Machine-learning estimates, not calculations

| Crystal | Space group | Case | Theory | Remark | Result |
|---|---|---|---|---|---|
| α-Al2O3 | - | nearest-neighbour configuration of the Nb-on-Al substitution and Li at a site normally held by Al | estimated HSE06 | shallow levels aren't counted | ε(0/-1) above the valence band maximum 4.72 eV |
| sphalerite (ZnS) | - | interstitial Co adjacent to Fe at a site normally held by Zn | estimated HSE06 | - | binding energy (attraction positive) for Fe_Zn(0) + Co_i(-1) → Fe_Zn–Co_i(-1) 0.71 eV |
| InGaZnO4 | P2/m | Lu_In substitution beside a Cd atom occupying a Zn site, an ordered alloy | ML-estimated HSE06 | - | Fermi-level-dependent binding energy at the valence band's top 0.04 eV |
| bulk hexagonal BN | - | complex of Mo substituting for B and a single Cd atom replacing B at nearest-neighbour separation | ML-predicted HSE06 | - | fixed-charge binding energy (q = -2) -0.04 eV |
| 4H-SiC | P63mc | complex of B on the Si site and a Cd atom occupying a C site | ML-HSE06 | shallow levels aren't counted | transition level above valence band (+1/0) 0.94 eV |
| wurtzite GaN | P63mc | Zn on Ga's site next to interstitial Cr | surrogate HSE06 | - | binding energy (attraction positive) for Zn_Ga(-1) + Cr_i(+1) → Zn_Ga–Cr_i(0) 0.98 eV |
| diamond-cubic Ge | Fd-3m | Zn_Ge substitution paired with interstitial nitrogen | ML-HSE06 | - | binding energy (positive if they attract) (Zn_Ge(-2) + N_i(+1) → Zn_Ge–N_i(-1)) 1.08 eV |
| monoclinic HfO2 | - | complex of an extra, interstitial Hf atom and a Na interstitial | estimated HSE06 | shallow levels aren't counted | thermodynamic charge transition level (+3/+2) from the valence band 4.35 eV |